At the ML-r2SCAN with HSE06 band edges level, a substitutional chromium impurity at the hafnium site (Cr_Hf) in ordered Hf0.875Zr0.125O2 (P1, triclinic) (optimal growth conditions for forming the defect) (remark: further charges may be stable) shows a formation energy with Fermi level in mid gap of 0.72 eV.
At the ML-r2SCAN with HSE06 band edges level, Br on O's site in La3AlO6 (Cmc21) (in the growth that favours it most) (remark: further charges may be stable) shows a formation energy with Fermi level in mid gap of 0.89 eV.
At the ML-r2SCAN with HSE06 band edges level, a substitutional tungsten impurity at the niobium site (W_Nb) in Fr1 Na2 Nb1 S4 (I-42m, tetragonal) (optimal growth conditions for forming the defect) (remark: further charges may be stable) shows a formation energy with Fermi level in mid gap of -0.05 eV.
According to an ML model of the study of a defect (r2SCAN, against HSE06's band edges), an interstitial hydrogen atom (H_i) in YDS (P21/c, monoclinic) (remark: further charges may be stable) has a defect's formation energy in mid-gap, under the growth that favours it of 1.31 eV.
At the ML-r2SCAN+rVV10 with HSE06 band edges level, a silicon self-interstitial (Si_i) in Ga2 Si1 Te1 (I-42d, tetragonal) (optimal growth conditions for forming the defect) (remark: further charges may be stable) shows a formation energy with Fermi level in mid gap of 3.14 eV.
At the ML-r2SCAN with HSE06 band edges level, Cd vacancy in Lu2CdO4 (Pnma) (in the growth that favours it most) (remark: further charges may be stable) shows a formation energy with Fermi level in mid gap of 1.21 eV.
According to ML-r2SCAN with HSE06 band edges, Hf on La's site in La2O2(SO4) (C2/c) (in the growth that favours it most) (remark: further charges may be stable) has a formation energy with Fermi level in mid gap of 1.23 eV.
According to an ML model of the study of a defect (r2SCAN, against HSE06's band edges, with one trapped carrier's self-interaction removed), Ca on Na's site in Na3(OH)Te (I4/mmm) (remark: further charges may be stable) has a defect's formation energy in mid-gap, under the growth that favours it of 0.95 eV.
At the ML model of the study of a defect (r2SCAN, against HSE06's band edges) level, a substitutional cobalt impurity at the nickel site (Co_Ni) in Mg2 Ni3 O8 (C2/m, monoclinic) (remark: further charges may be stable) shows a defect's formation energy in mid-gap, under the growth that favours it of 0.14 eV.
At the ML model of the study of a defect (r2SCAN+rVV10, against HSE06's band edges) level, a substitutional aluminum impurity at the magnesium site (Al_Mg) in Mg1 Sb4 Te7 (P-3m1, trigonal) (remark: further charges may be stable) shows a defect's formation energy in mid-gap, under the growth that favours it of 0.44 eV.
According to ML-r2SCAN with HSE06 band edges, a substitutional carbon impurity at the oxygen site (C_O) in O20 Sn7 Ti3 (Cmmm, orthorhombic) (optimal growth conditions for forming the defect) (remark: further charges may be stable) has a formation energy with Fermi level in mid gap of 3.44 eV.
According to ML-r2SCAN with HSE06 band edges, interstitial Mg in RbMgF3 (Pm-3m) (in the growth that favours it most) (remark: further charges may be stable) has a formation energy with Fermi level in mid gap of 0.81 eV.
According to ML-r2SCAN+rVV10 with HSE06 band edges, Mg vacancy in MgBeTe2 (P3m1) (in the growth that favours it most) (remark: further charges may be stable) has a formation energy with Fermi level in mid gap of 0.35 eV.
At the ML-r2SCAN with HSE06 band edges level, N on Sb's site in IrSb2 (P21/c) (in the growth that favours it most) (remark: further charges may be stable) shows a formation energy with Fermi level in mid gap of 4.37 eV.
According to ML-r2SCAN with HSE06 band edges, a selenium-on-cesium antisite (Se_Cs) in Cs1 Dy1 Se2 (R-3m, rhombohedral) (optimal growth conditions for forming the defect) (remark: further charges may be stable) has a formation energy with Fermi level in mid gap of 1.20 eV.
At the ML-r2SCAN with HSE06 band edges level, a vacant oxygen site (Va_O) in Ga2 O7 Sr4 (P21/c, monoclinic) (optimal growth conditions for forming the defect) (remark: further charges may be stable) shows a formation energy with Fermi level in mid gap of 0.11 eV.
According to ML-r2SCAN with HSE06 band edges, a beryllium-on-copper antisite (Be_Cu) in As5 Be1 Cu1 Si3 (P1, triclinic) (optimal growth conditions for forming the defect) (remark: further charges may be stable) has a formation energy with Fermi level in mid gap of 0.52 eV.
At the ML-r2SCAN with HSE06 band edges level, a substitutional molybdenum impurity at the vanadium site (Mo_V) in O9 Pb4 V2 (P63/m, hexagonal) (optimal growth conditions for forming the defect) (remark: further charges may be stable) shows a formation energy with Fermi level in mid gap of -0.40 eV.
According to ML-r2SCAN with HSE06 band edges, a substitutional vanadium impurity at the lanthanum site in lanthanum oxyselenide (P-3m1, trigonal) (optimal growth conditions for forming the defect) (remark: further charges may be stable) has a formation energy with Fermi level in mid gap of 1.71 eV.
At the ML model of the study of a defect (r2SCAN+rVV10, against HSE06's band edges) level, an interstitial sodium atom (Na_i) in S2 Sc2 Te1 (Immm, orthorhombic) (remark: further charges may be stable) shows a defect's formation energy in mid-gap, under the growth that favours it of -0.21 eV.
At the ML model of the study of a defect (r2SCAN+rVV10, against HSE06's band edges) level, a substitutional antimony impurity at the oxygen site (Sb_O) in plumbous oxide (Pbcm, orthorhombic) (remark: further charges may be stable) shows a defect's formation energy in mid-gap, under the growth that favours it of 2.28 eV.
At the ML-r2SCAN with HSE06 band edges level, a substitutional lanthanum impurity at the strontium site (La_Sr) in Ba2 Np1 O6 Sr1 (P21/c, monoclinic) (optimal growth conditions for forming the defect) (remark: further charges may be stable) shows a formation energy with Fermi level in mid gap of -0.84 eV.
According to ML-r2SCAN with HSE06 band edges, Sc on Sr's site in K2SrP4O12 (I-4) (in the growth that favours it most) (remark: further charges may be stable) has a formation energy with Fermi level in mid gap of 0.60 eV.
According to an ML model of the study of a defect (r2SCAN, against HSE06's band edges), a substitutional boron impurity at the silicon site (B_Si) in As1 Be1 P1 Si1 (Cc, monoclinic) (remark: further charges may be stable) has a defect's formation energy in mid-gap, under the growth that favours it of 0.77 eV.
According to ML-r2SCAN with HSE06 band edges, a substitutional chlorine impurity at the selenium site (Cl_Se) in Be2 Cd1 Se3 (Fdd2, orthorhombic) (optimal growth conditions for forming the defect) (remark: further charges may be stable) has a formation energy with Fermi level in mid gap of 0.82 eV.
According to ML-r2SCAN with HSE06 band edges, a substitutional cobalt impurity at the oxygen site (Co_O) in yttrium aluminium borate (R32, rhombohedral) (optimal growth conditions for forming the defect) (remark: further charges may be stable) has a formation energy with Fermi level in mid gap of 3.82 eV.
According to ML-r2SCAN+rVV10 with HSE06 band edges, a calcium-on-lutetium antisite (Ca_Lu) in Ca1 Lu2 O4 (C2/m, monoclinic) (optimal growth conditions for forming the defect) (remark: further charges may be stable) has a formation energy with Fermi level in mid gap of -0.26 eV.
At the ML model of the study of a defect (r2SCAN, against HSE06's band edges, with one trapped carrier's self-interaction removed) level, a substitutional iridium impurity at the silicon site (Ir_Si) in carborundum (P63mc, hexagonal) (remark: further charges may be stable) shows a defect's formation energy in mid-gap, under the growth that favours it of 4.74 eV.
According to ML-r2SCAN with HSE06 band edges, a germanium-on-oxygen antisite (Ge_O) in Ca3 Ge1 O1 (Imma, orthorhombic) (optimal growth conditions for forming the defect) (remark: further charges may be stable) has a formation energy with Fermi level in mid gap of 3.97 eV.
At the ML-r2SCAN with HSE06 band edges level, a substitutional carbon impurity at the oxygen site (C_O) in Al2 O5 Si1 (P-1, triclinic) (optimal growth conditions for forming the defect) (remark: further charges may be stable) shows a formation energy with Fermi level in mid gap of 4.71 eV.
According to ML-r2SCAN+rVV10 with HSE06 band edges, a substitutional dysprosium impurity at the aluminum site (Dy_Al) in aluminum monophosphide (F-43m, cubic) (optimal growth conditions for forming the defect) (remark: further charges may be stable) has a formation energy with Fermi level in mid gap of 2.17 eV.
According to ML-r2SCAN with HSE06 band edges, a copper-on-silicon antisite (Cu_Si) in CZSiS (I-42m, tetragonal) (optimal growth conditions for forming the defect) (remark: further charges may be stable) has a formation energy with Fermi level in mid gap of 0.95 eV.